# Estimates from a network trained on simulations for real and hypothetical materials

KCu2InF8 (space group I422); ML-r2SCAN+U; me* 17 mₑ
RbKSnO3 (space group I-4), (123) slab; ML-r²SCAN; specific surface energy 0.6 J/m^2
junction between Si0.5Ge0.5 and Si0.46875Ge0.53125, (001) orientation, at the in-plane lattice constant of Ge; ML-HSE06+SOC (remark: this method failed a lab check); Ev(first layer) - Ev(second layer) 0.0 eV
Ga2CuTcF10 (space group P-1); ML-HSE06; predicted band gap 2.1 eV
CuAuTe (space group Cmmm), neutral Au-site vacancy (VAu), in the gold-rich limit; ML-r2SCAN+rVV10; energy of formation 0.4 eV
molybdenum(IV) telluride (MoTe2) (space group R3m), Br substituting for Te (BrTe), growth conditions giving the lowest defect formation energy; ML-r2SCAN+rVV10 with HSE06 band edges (remark: further charges may be stable); midgap formation energy 1.1 eV
IrSi(101)/SnF3(100) contact; ML-r2SCAN+rVV10 with HSE06 band edges (remark: this method failed a lab check); n-SBH 1.4 eV
ordered Mg0.8Zn0.2S (space group Cmc2_1); ML-r2SCAN, without spin-orbit coupling, over all directions; me* 0.27 mₑ
Tl in the W matrix (T = 400 K); ML-r²SCAN; GB segregation free energy -1.9 eV
Hf2Si(001)/BAs(100) contact; ML-r2SCAN+rVV10 with HSE06 band edges (remark: this method failed a lab check); n-SBH 1.3 eV
non-crystalline Si–Sc–O–N (31.7 at.% Si, 3.1 at.% Sc, 59.3 at.% O and 5.9 at.% N); an ML model of a learned potential; specific mass 2.4 g/cm³
KRb2V3O9 (space group I4/mcm); ML-r²SCAN; electronic contribution to the dielectric constant 2.9
Al14Pb3Au21O9 (space group P4_132); ML-r2SCAN, quasi-harmonic to first order; direction-averaged linear expansion coefficient αL(300 K) computed with the r2SCAN functional 12 ppm/°C
SrCa5Si2P6 (space group P-3m1); ML-r2SCAN+rVV10; Tr(κL)/3 of the isotopically pure material at 300 K (BTE, r2SCAN functional) 5 W/(m K)
non-crystalline GeTeSe (atomic ratio Ge:Te:Se = 24:13:63); ML-r2SCAN with HSE06's shift (remark: a learned potential made the glass; this method failed a lab check); predicted band gap energy by the Tauc method 1.5 eV
Nb(110) grown on Rb2PtCl6(100); ML-r2SCAN+rVV10 (remark: this method failed a lab check); work of separation W_sep 0.9 J/m^2